interface of MgS$_{1-x}$Se$_{x}$ (x = 0.5625) with InAs, pseudomorphic on InP(001)
functional: ML-HSE06+SOC
remark: this method failed a lab check
electron barrier from the first layer into the second: -1.3 eV

a-Sn–In–Ga–Al–O (18.8 at.% Sn, 8.3 at.% In, 6.2 at.% Ga, 2.9 at.% Al and 63.8 at.% O)
functional: ML-r²SCAN
remark: a learned potential made the glass
static dielectric constant: 14

Mn$_{5}$GaNi$_{15}$C$_{10}$ in Pma2, No. 28
functional: ML-GGA-PBEsol
shear modulus: 85 GPa

LaCuHf$_{2}$N$_{4}$ in Cmcm, No. 63, Nb$_{Hf}$
functional: ML-HSE
remark: further charges may be stable
transition level above valence band (0/-1): 1.0 eV